Surrogate-model predictions

Calculations on Cmcm Zr3AlN(021) on R-3m LiPb(11-20) with surrogate r2SCAN+rVV10 yield an interfacial work of separation of 1.87 J/m².

Calculations on trigonal Mg3Nb6O11 (10-10) covered by cubic CoO (100) with surrogate r2SCAN+rVV10 yield an interfacial work of separation of 1.25 J/m².

With surrogate r2SCAN+rVV10, we obtain for cubic Ge (100) covered by hexagonal Ta4AlC3 (0001) (remark: this method failed a lab check: work of separation) an interfacial work of separation of 3.1 J/m².

Calculations on cubic Ge (100) covered by tetragonal SrS2 (100) with surrogate r2SCAN+rVV10 yield an interfacial work of separation of 0.98 J/m².

Calculations on monoclinic TaSb2 (20-1) covered by fcc Au (100) with surrogate r2SCAN+rVV10 yield an interfacial work of separation of 1.73 J/m².

With surrogate r2SCAN+rVV10, we obtain for orthorhombic Ni3B (011) covered by cubic ZrB12 (100) an interfacial work of separation of 4.33 J/m².

With surrogate r2SCAN+rVV10, we obtain for tetragonal TaP (001) covered by hcp Os (0001) an interfacial work of separation of 5.98 J/m².

Calculations on rock-salt KI (100) covered by rhombohedral GeTe (11-20) with surrogate r2SCAN+rVV10 yield an interfacial work of separation of 0.24 J/m².

With surrogate r2SCAN+rVV10, we obtain for R-3c LaCuO3(11-20) on R3c LiTaO3(11-20) (remark: this method failed a lab check: work of separation) an interfacial work of separation of 2.35 J/m².

With surrogate r2SCAN+rVV10, we obtain for fcc Pt (111) covered by orthorhombic CaAg (010) an interfacial work of separation of 3.1 J/m².

Calculations on orthorhombic Au2O3 (010) covered by rhombohedral RbTmO2 (10-14) with surrogate r2SCAN+rVV10 yield an interfacial work of separation of 1.61 J/m².

With surrogate r2SCAN+rVV10, we obtain for cubic CoAl (100) covered by hexagonal Ru2B3 (10-12) an interfacial work of separation of 5.62 J/m².

Calculations on P63/mmc AlTi4N3(0001) on R-3m Bi2Se3(0001) with surrogate r2SCAN+rVV10 (remark: this method failed a lab check: work of separation) yield an interfacial work of separation of 3.08 J/m².

With surrogate r2SCAN+rVV10, we obtain for β-Mo2N (001) covered by hexagonal SrPd5 (10-10) an interfacial work of separation of 3.27 J/m².

With surrogate r2SCAN+rVV10, we obtain for CrB-type TaB (111) covered by tetragonal Ti2N (111) an interfacial work of separation of 4.43 J/m².

Calculations on orthorhombic Ca3VN3 (001) covered by tetragonal MgSiAs2 (110) with surrogate r2SCAN+rVV10 yield an interfacial work of separation of 1.61 J/m².

With surrogate r2SCAN+rVV10, we obtain for monoclinic Gd3BiO3 (001) covered by WC-type ZrTe (11-20) (remark: this method failed a lab check: work of separation) an interfacial work of separation of 1.49 J/m².

With surrogate r2SCAN+rVV10, we obtain for cubic TlBr (110) covered by hexagonal Ru2B3 (10-11) (remark: this method failed a lab check: work of separation) an interfacial work of separation of 0.82 J/m².

Calculations on fcc Pd (100) covered by L12 VIr3 (110) with surrogate r2SCAN+rVV10 yield an interfacial work of separation of 5.03 J/m².

Calculations on eulytite-type Bi4Ge3O12 (110) covered by ferroelectric orthorhombic ZrO2 (100) with surrogate r2SCAN+rVV10 yield an interfacial work of separation of 1.31 J/m².

With surrogate r2SCAN+rVV10, we obtain for hexagonal TiSe (10-10) covered by orthorhombic NiSi (011) an interfacial work of separation of 1.2 J/m².

With surrogate r2SCAN+rVV10, we obtain for P-6m2 ZrTe(10-11) on R-3c NdAlO3(10-14) (remark: this method failed a lab check: work of separation) an interfacial work of separation of 1.75 J/m².

Calculations on rhombohedral RhF3 (01-12) covered by tetragonal Sr4P2O (101) with surrogate r2SCAN+rVV10 yield an interfacial work of separation of 2.52 J/m².

With surrogate r2SCAN+rVV10, we obtain for orthorhombic HfSi (001) covered by β-Mo2N (100) an interfacial work of separation of 3.03 J/m².

With surrogate r2SCAN+rVV10, we obtain for cubic SiGe (110) covered by C15 HfMo2 (110) (remark: this method failed a lab check: work of separation) an interfacial work of separation of 4.29 J/m².

Calculations on orthorhombic Ca2Ge (100) covered by bcc Na (100) with surrogate r2SCAN+rVV10 (remark: this method failed a lab check: work of separation) yield an interfacial work of separation of 0.61 J/m².

With surrogate r2SCAN+rVV10, we obtain for double perovskite Ca3WO6 (001) covered by cubic Ge (100) an interfacial work of separation of 1.6 J/m².

Calculations on tetragonal CrO2 (110) covered by tetragonal CuAl2 (101) with surrogate r2SCAN+rVV10 yield an interfacial work of separation of 2.32 J/m².

With surrogate r2SCAN+rVV10, we obtain for β-TeO3 (01-12) covered by β-W (100) (remark: this method failed a lab check: work of separation) an interfacial work of separation of 7.13 J/m².

Calculations on P63/mmc V2GaC(0001) on I-42d SiO2(100) with surrogate r2SCAN+rVV10 (remark: this method failed a lab check: work of separation) yield an interfacial work of separation of 3.02 J/m².

Calculations on hexagonal MnTe (10-10) covered by hexagonal BeO (11-20) with surrogate r2SCAN+rVV10 yield an interfacial work of separation of 0.23 J/m².

With surrogate r2SCAN+rVV10, we obtain for cubic V3Sb (100) covered by B2 HoMg (100) an interfacial work of separation of 2.83 J/m².